Approximate values from a learned model for possibly hypothetical materials (not simulated directly):

[ML-DFT (r2SCAN)] C8H8Br2CdN2S2 (P-1): r2SCAN high-frequency relative permittivity = 3.35
[ML-r2SCAN and r2SCAN+rVV10] lanthanum aluminum silver telluride (La₄Al₃Ag₃Te₁₂) (P3̄m1, no. 164): clamped-ion dielectric permittivity ε(∞) = 8.0
[ML-DFT (r2SCAN)] strontium titanium nitride (SrTiN₂) (P4/nmm, no. 129): r2SCAN high-frequency relative permittivity = 7.08
[ML-hybrid DFT (HSE06)] gold hafnium sulfide (Au₂HfS₃) (P1̄, no. 2): clamped-ion dielectric permittivity ε(∞) = 7.99
[ML-hybrid DFT (HSE06)] lithium calcium lutetium oxide (Li₄Ca₆Lu₆O₁₇) (P2₁/c, no. 14): clamped-ion dielectric permittivity ε(∞) = 3.45
[ML-hybrid DFT (HSE06)] rubidium thallium cadmium fluoride (RbTlCdF₄) (I4mm, no. 107): clamped-ion dielectric permittivity ε(∞) = 2.62
[ML-hybrid DFT (HSE06)] C13H13BrO4S (P-1): clamped-ion dielectric permittivity ε(∞) = 2.81
[ML-DFT (r2SCAN)] indium β-alumina (Al₁₁InO₁₇): clamped-ion dielectric permittivity ε(∞) = 3.15
[ML-DFT (r2SCAN)] BaLaS₆ScZr (P2₁, no. 4): clamped-ion dielectric permittivity ε(∞) = 7.36
[ML-DFT (r2SCAN)] silver magnesium tungsten oxide (AgMgWO₄) (I222, no. 23): r2SCAN high-frequency relative permittivity = 5.19
[ML-r2SCANh] CaHfN2 (R-3m): clamped-ion dielectric permittivity ε(∞) = 7.28
[ML-r2SCANh] calcium molybdenum tungsten oxide (Ca₂Mo₃W₃O₂₀) (P4̄n2, no. 118): clamped-ion dielectric permittivity ε(∞) = 3.27
[ML-r2SCAN0] cerium zinc fluoride (CeZn₂F₅) (Cmcm, no. 63): clamped-ion dielectric permittivity ε(∞) = 2.51
[ML-hybrid DFT (HSE06)] CdHf₂O₆Rb₂ (R3̄m, no. 166): clamped-ion dielectric permittivity ε(∞) = 3.49
[ML-hybrid DFT (HSE06)] cesium copper oxide (Cs₂CuO₂) (P1̄, no. 2): clamped-ion dielectric permittivity ε(∞) = 3.36
[ML-hybrid DFT (HSE06)] lanthanum silver titanium oxide (LaAgTi₂O₆) (R32, no. 155): clamped-ion dielectric permittivity ε(∞) = 5.68
[ML-hybrid DFT (HSE06)] sodium rhodium oxide (NaRhO₂) (R3̄m, no. 166): clamped-ion dielectric permittivity ε(∞) = 5.03
[ML-hybrid DFT (HSE06)] potassium thallium rhenium oxide (KTlRe₂O₈) (P1̄, no. 2): clamped-ion dielectric permittivity ε(∞) = 3.03
[ML-DFT (r2SCAN)] V2WMo2O14 (C2/m): r2SCAN high-frequency relative permittivity = 5.87
[ML-r2SCAN+U and HSE06] Zn2Cr2O7 (P-1): clamped-ion dielectric permittivity ε(∞) = 4.67
[ML-hybrid DFT (HSE06)] sodium lithium tantalum oxide (NaLi₃Ta₄O₁₂) (P1̄, no. 2): clamped-ion dielectric permittivity ε(∞) = 3.94
[ML-r2SCAN+rVV10 and HSE06] Ag2TiP2Se6 (C2/c): clamped-ion dielectric permittivity ε(∞) = 9.1
[ML-hybrid DFT (HSE06)] Mg₂STe₃Zn₂ (P6₃, no. 173): clamped-ion dielectric permittivity ε(∞) = 5.73
[ML-hybrid DFT (HSE06)] BF₅Fe (C2/c, no. 15): clamped-ion dielectric permittivity ε(∞) = 1.91
[ML-hybrid DFT (HSE06)] NO₇TiV (Pmmn, no. 59): clamped-ion dielectric permittivity ε(∞) = 3.70
[ML-r2SCAN+U and HSE06] titanium vanadium molybdenum oxide (TiV₂MoO₆) (R3, no. 146): clamped-ion dielectric permittivity ε(∞) = 7.79
[ML-DFT (r2SCAN)] barium aluminum tantalum oxide (BaAlTaO₅) (C2/c, no. 15): clamped-ion dielectric permittivity ε(∞) = 3.79
[ML-r2SCANh] hafnium nickel gallium antimonide (Hf₂Ni₂GaSb) (I4̄2d, no. 122): clamped-ion dielectric permittivity ε(∞) = 17.7
[ML-hybrid DFT (HSE06)] cesium praseodymium tungsten oxide (CsPrW₂O₈) (Pccm, no. 49): clamped-ion dielectric permittivity ε(∞) = 3.48
[ML-hybrid DFT (HSE06)] Na₂SbScSe₄ (R3̄m, no. 166): clamped-ion dielectric permittivity ε(∞) = 8.1
[ML-DFT (r2SCAN)] cesium lead indium bromide (Cs₆Pb₅InBr₁₈) (P1̄, no. 2): r2SCAN high-frequency relative permittivity = 4.04
[ML-hybrid DFT (HSE06)] Bi₂BrEuO₄ (P4/mmm, no. 123): clamped-ion dielectric permittivity ε(∞) = 5.19